Estimated by a model fitted to DFT

{"formula": "Cmcm ZrSi2(010) on a Pm-3m VTc(111) substrate", "xc": "ML-r²SCAN+rVV10", "separation work [J/m^2]": 5.37}
{"formula": "Fm-3m Cu(100) on a Pmn21 Ag3PSe4(110) substrate", "xc": "ML-r²SCAN+rVV10", "remark": "this method failed a lab check: work of separation", "separation work [J/m^2]": 1.58}
{"formula": "P63/mmc Ta2AlC(0001) on a R-3c LaAlO3(11-20) substrate", "xc": "ML-r²SCAN+rVV10", "remark": "this method failed a lab check: work of separation", "separation work [J/m^2]": 2.07}
{"formula": "Fm-3m ThGe(100) on a Pm-3m AuZn(110) substrate", "xc": "ML-r²SCAN+rVV10", "separation work [J/m^2]": 1.93}
{"formula": "I4/mmm WSi2(001) on a Fd-3m Si(111) substrate", "xc": "ML-r²SCAN+rVV10", "remark": "this method failed a lab check: work of separation", "separation work [J/m^2]": 2.94}
{"formula": "I4/mmm In(001) on Fm-3m CaO(100)", "xc": "ML-r²SCAN+rVV10", "remark": "this method failed a lab check: work of separation", "separation work [J/m^2]": 0.65}
{"formula": "P63/mcm Sc5Si3(0001) on an I4/mmm Bi2O2Te(101) substrate", "xc": "ML-r²SCAN+rVV10", "remark": "this method failed a lab check: work of separation", "separation work [J/m^2]": 2.78}
{"formula": "P63/mmc Ho(0001) on P6/mmm YSi2(10-10)", "xc": "ML-r²SCAN+rVV10", "separation work [J/m^2]": 2.79}
{"formula": "Cmcm Fe3Al2Si4(010) on P63/mmc La(0001)", "xc": "ML-r²SCAN+rVV10", "separation work [J/m^2]": 2.9}
{"formula": "Cmce Ga(100) on P63/mmc BN(0001)", "xc": "ML-r²SCAN+rVV10", "remark": "this method failed a lab check: work of separation", "separation work [J/m^2]": 0.34}
{"formula": "Cmce CoGe2(110) on an I-42d ZnCN2(100) substrate", "xc": "ML-r²SCAN+rVV10", "remark": "this method failed a lab check: work of separation", "separation work [J/m^2]": 0.67}
{"formula": "Fm-3m Ag(100) on a Fm-3m HfC(100) substrate", "xc": "ML-r²SCAN+rVV10", "separation work [J/m^2]": 1.66}
{"formula": "Pm-3m Ti3InN(110) on an I4/mmm In(110) substrate", "xc": "ML-r²SCAN+rVV10", "separation work [J/m^2]": 2.83}
{"formula": "Pnma SrTa2O6(100) on a R-3c LaAlO3(11-20) substrate", "xc": "ML-r²SCAN+rVV10", "separation work [J/m^2]": 3.21}
{"formula": "I4/mcm W2B(211) on a Fm-3m KH(100) substrate", "xc": "ML-r²SCAN+rVV10", "remark": "this method failed a lab check: work of separation", "separation work [J/m^2]": 1.23}
{"formula": "P6/mmm NbAu2(10-10) on a Pm-3m NbIr3(100) substrate", "xc": "ML-r²SCAN+rVV10", "separation work [J/m^2]": 6.12}
{"formula": "Pm-3n Cr3Si(100) on a P-6m2 GaSe(0001) substrate", "xc": "ML-r²SCAN+rVV10", "remark": "this method failed a lab check: work of separation", "separation work [J/m^2]": 1.31}
{"formula": "Cmcm Y3Ge4(001) on a Pmc21 InGaN2(010) [wurtzite (10-10)] substrate", "xc": "ML-r²SCAN+rVV10", "remark": "this method failed a lab check: work of separation", "separation work [J/m^2]": 2.76}
{"formula": "P-3m1 Ag2F(10-10) on a P63/mmc Co(0001) substrate", "xc": "ML-r²SCAN+rVV10", "separation work [J/m^2]": 1.88}
{"formula": "Cmcm CaSO4(010) on a F-43m BAs(100) substrate", "xc": "ML-r²SCAN+rVV10", "separation work [J/m^2]": 0.57}
{"formula": "Fm-3m NbN(100) on P63/mmc Sm(0001)", "xc": "ML-r²SCAN+rVV10", "separation work [J/m^2]": 2.41}
{"formula": "Im-3m Mo(111) on P-3m1 PdTe2(0001)", "xc": "ML-r²SCAN+rVV10", "separation work [J/m^2]": 2.68}
{"formula": "Na(110) in contact with ZrSiO4(101)", "xc": "ML-r²SCAN+rVV10", "remark": "this method failed a lab check: a work of adhesion's change between two substrates", "ideal work of separation (W_sep) [J/m^2]": 1.04}
{"formula": "Fm-3m Al(111) on a Pm-3m ScRh3(111) substrate", "xc": "ML-r²SCAN+rVV10", "separation work [J/m^2]": 4.6}
{"formula": "P63/mmc Sr(0001) on a R-3m Sb2Te3(0001) substrate", "xc": "ML-r²SCAN+rVV10", "remark": "this method failed a lab check: work of separation", "separation work [J/m^2]": 1.49}
{"formula": "P63/mmc Pr(0001) on a Fddd Ag2SO4(001) substrate", "xc": "ML-r²SCAN+rVV10", "remark": "this method failed a lab check: work of separation", "separation work [J/m^2]": 2.48}
{"formula": "Pm-3m LaMg(100) on a R-3m MoB2(10-14) substrate", "xc": "ML-r²SCAN+rVV10", "separation work [J/m^2]": 2.74}
{"formula": "P-4m2 InGaP2(100) [zincblende (110)] on F-43m BP(110)", "xc": "ML-r²SCAN+rVV10", "separation work [J/m^2]": 1.77}
{"formula": "Ibam V6Si5(010) on an I4/mcm W5Si3(100) substrate", "xc": "ML-r²SCAN+rVV10", "separation work [J/m^2]": 3.06}
{"formula": "Fm-3m ThN(111) on an I41/amd YSi2(103) substrate", "xc": "ML-r²SCAN+rVV10", "separation work [J/m^2]": 2.45}
{"formula": "Pmmn Cu3Al(001) on a Fm-3m Al(111) substrate", "xc": "ML-r²SCAN+rVV10", "separation work [J/m^2]": 2.75}
{"formula": "P4/nmm TaMoN(001) on I4/mcm Hf2Si(001)", "xc": "ML-r²SCAN+rVV10", "separation work [J/m^2]": 2.88}